# Estimates from a network trained on simulations for known or invented materials

Calculations on a (0 0 1) slab of HfFe3Zn9 (#12) with ML-BEEF-vdW, on RPBE's structures yield an adsorption energy of CH3 by BEEF-vdW of 0.69 eV.